1. Nb5Sn (Cmmm): ML-r2SCAN interband ε2 (0.75 eV) 63
2. Mg5Ag4Sn (P4/mmm): ML-r2SCAN resistivity times mean free path along best axis 10 ×10⁻¹⁶ Ω m²
3. trigonal KAgMoCl6 (P312): ML-r2SCAN+U+rVV10 distance to the next conduction band of its spin 2.1 eV
4. rhombohedral Tl3Bi3NpS8 (R-3m): ML-r2SCAN+rVV10 shifted to the HSE06 gap refractive index at long wavelengths 3.2
5. monoclinic Y2PtAuMg (P2_1/m): ML-r2SCAN interband ε2 (1.5 eV) 21
6. Cu4Te3S (Pmm2): ML-r2SCAN+rVV10 net magnetic moment 0.00 μB/atom
7. Cs5UO6 (Pmna): ML-r2SCAN+U net magnetic moment 0.00 μB/atom
8. CaBeSe3 (Pmc21), Be on Ca's site, in the growth that favours it most: ML-r2SCAN+rVV10 with HSE06 band edges (remark: further charges may be stable) formation energy with Fermi level at valence band top (charge +2) 1.4 eV
9. monoclinic Ti21Nb3Al12Cu4 (P2_1/m): ML-r2SCAN transverse sound speed 3.7 km/s
10. rhombohedral Mg2Zn4Ga3Sn3 (R-3m): ML-r2SCAN interband ε2 (0.5 eV) 135
11. MnTiSe3 (P4/nmm): ML-r2SCAN+rVV10 size of the spin polarisation at Fermi level 1 %
12. trigonal Y3GeSe2 (P-3m1): ML-r2SCAN+rVV10 wavelength (dip in reflectance) 560 nm
13. monoclinic CaPtGa11 (C2/m): ML-r2SCAN states at Fermi level 0.32 per eV per atom
14. cubic GeTe(111) covered by monoclinic Pt5Se4(001): ML-r2SCAN+rVV10 interface dipole 0.8 eV
15. orthorhombic Mo20HGa42 (Immm): ML-r2SCAN largest atomic moment 0.4 μB
16. Rb2ZrBr8 (C2/m): ML-r2SCAN+rVV10 cohesive energy 3.1 eV/atom